# A fitted model's guesses for materials that may not exist (not first-principles results)

Within ML-r2SCAN, AlZn<sub>3</sub>AgS<sub>5</sub> in #1 (remark: without LO-TO splitting) is found to have a highest Γ-point phonon frequency of 441 cm-1.
VGa<sub>2</sub>Br<sub>6</sub> in #146 was studied in ML-r²SCAN+U+rVV10, where its conduction-band effective mass equals 1.63 mₑ.
Within ML-r2SCAN, Bi<sub>4</sub>In<sub>3</sub>Zr<sub>18</sub>As<sub>2</sub> in #189 (remark: without LO-TO splitting) is found to have a highest Γ-point phonon frequency of 258 cm-1.
Within ML-r2SCAN, BaSrScPaO6 in P312 is found to have a shear modulus of 55 GPa.
ScAu2 in I4/mmm was studied in ML-r2SCAN, where its predicted band-gap energy equals 0.00 eV.
melt-quenched amorphous Ge-Te (48 at.% Te, balance Ge) was studied in ML-r²SCAN with HSE06's shift (remark: a learned potential made the glass; this method failed a lab check), where its predicted Tauc gap equals 0.34 eV.
Within ML-r²SCAN+rVV10, C13H11NO3S in P-1 is found to have a formation energy per atom of -0.16 eV per atom.
Sc<sub>4</sub>HfCa<sub>3</sub>Ge<sub>8</sub> in #38 was studied in ML-r2SCAN, where its formation energy per atom equals -0.75 eV per atom.
Within ML-r²SCANh, Cd1 O2 Sr1 in P4/mmm is found to have a total (electronic + ionic) dielectric constant of 22.8.
melt-quenched amorphous H-Al-W-C (19 at.% Al, 12 at.% W and 9 at.% C, balance H, 2.296 g/cc) was studied in ML-r²SCAN+rVV10 (remark: a learned potential made the glass), where its formation energy E<sub>f</sub> equals 0.00 eV per atom.
CdTb<sub>2</sub>LiBa<sub>2</sub>Ge<sub>3</sub> in #38 was studied in ML-r2SCAN, where its shear modulus equals 31.1 GPa.
Within ML-r²SCAN+rVV10, the (100) surface of CaV2O4(OH)4 in C2 is found to have an ionization potential of 7.43 eV.